1. amorphous Si92Sc8 oxynitride with 23% N: ML-r2SCAN meta-GGA (remark: a learned potential made the glass) formation energy -2.45 eV/atom
2. glassy Ge–Si–S (18 at.% Ge, 27 at.% Si and 55 at.% S): ML-r²SCAN+D3 (remark: a learned potential made the glass) formation energy -0.40 eV/atom
3. amorphous Ga83Al17 oxide: ML-r2SCAN meta-GGA (remark: a learned potential made the glass) formation energy -2.39 eV/atom
4. amorphous Ti61Si39 oxynitride with 12% N: ML-r2SCAN meta-GGA (remark: a learned potential made the glass) formation energy -2.69 eV/atom
5. glassy Si-Al-Ta-O-N (cation ratio Si:Al:Ta = 43:39:18, N/(N+O) = 0.16): ML-r2SCAN meta-GGA (remark: a learned potential made the glass) formation energy -2.64 eV/atom
6. amorphous Si63Al27Ti10 oxynitride with 10% N: ML-r2SCAN meta-GGA (remark: a learned potential made the glass) formation energy -2.75 eV/atom
7. glassy aluminum magnesium oxide (Mg/(Al+Mg) = 0.07): ML-r2SCAN meta-GGA (remark: a learned potential made the glass) formation energy -3.09 eV/atom
8. glassy ScSiOx (Sc:Si = 53:47): ML-r2SCAN meta-GGA (remark: a learned potential made the glass) formation energy -3.29 eV/atom